Estimated by a model fitted to DFT

At the surrogate HSE06 level, a nearest-neighbor pair of a carbon atom at an interstitial site and a Cd_Al substitution in wurtzite AlN (P63mc) (remark: shallow levels aren't counted) shows a location of ε(0/-1) above the valence band edge of 2.96 eV.
At the ML-r2SCAN level, diffusing Co interstitials [+2] in SnO (P4/nmm) (tetragonal) shows a migration barrier of 0.56 eV.
According to surrogate HSE06, a nearest-neighbor pair of Ti on the C site and substitutional N on the Si sublattice in 4H-SiC (P63mc) has a binding energy (positive if they attract) (N_Si(+1) + Ti_C(0) → N_Si–Ti_C(+1)) of 2.11 eV.
At the ML-estimated HSE06 level, a complex of Ga on the O site and Mg replacing a Zr atom in monoclinic ZrO2 (P21/c) shows a defect-pair binding energy for Ga_O(-1) + Mg_Zr(-2) → Ga_O–Mg_Zr(-3) of 0.06 eV.
According to ML-estimated HSE06, a complex of Na replacing a Hf atom and an extra, interstitial H atom in monoclinic HfO2 has a binding energy (positive if they attract) (Fermi level at mid-gap) of 1.38 eV.
At the ML-estimated HSE06 level, B replacing an In atom paired with substitutional P on the In sublattice in zinc-blende InP shows a binding energy (positive if they attract) (Fermi level at the valence band's top) of 0.02 eV.
According to estimated HSE06, one Li atom in an interstitial position next to F on the N sublattice in wurtzite GaN has a pair binding energy (F_N(+2) + Li_i(+1) → F_N–Li_i(+3)) of -1.01 eV.
At the ML-predicted HSE06 level, Nb on Ti's site next to Ta on Ti's site in rutile TiO2 shows a binding energy (positive if they attract) (Nb_Ti(0) + Ta_Ti(0) → Nb_Ti–Ta_Ti(0)) of 0.03 eV.
At the ML-predicted HSE06 level, boron replacing a tungsten atom next to interstitial oxygen in bulk 2H-WS2 (remark: shallow levels aren't counted) shows a ε(-2/-3) measured down from the conduction band edge of 0.2 eV.
According to surrogate r2SCAN, Ni(i) carrying total charge +1 in bulk 2H-WSe2 has a kinetic barrier to long-range diffusion of 0.78 eV.
According to ML-predicted HSE06, a complex of vanadium in an interstitial position and a substitutional N atom in diamond cubic silicon (Fd-3m) has an association energy (Fermi level in the middle of the gap, energy released on pairing) of 1.91 eV.
At the ML-HSE06 level, Li on Ga's site next to a vacancy of Ga in β-Ga2O3 shows a reaction energy gain for Li_Ga(-2) + v_Ga(-1) → Li_Ga–v_Ga(-3) of -0.24 eV.